# Values estimated by a neural network for real and hypothetical materials

Calculations on the (110) CdInTe4Y surface in Imma with ML-r²SCAN+rVV10 yield a surface energy of 0.44 J/m².
With ML-r²SCAN, we obtain for the (110) As15BiN16 surface in Im-3m an ionization potential of 5.07 eV.
Calculations on the InxGa1−xAs (x = 0.375)/InxGa1−xAs (x = 0.3125) heterojunction, (001) orientation, at the in-plane lattice constant of In0.4375Ga0.5625As with ML-HSE06 + spin-orbit coupling (remark: this method failed a lab check) yield an electron barrier from the first layer into the second of 0.02 eV.
Calculations on YH2/Ge (110) with ML-r²SCAN with HSE06 band edges (remark: this method failed a lab check) yield an electron barrier of 0.51 eV.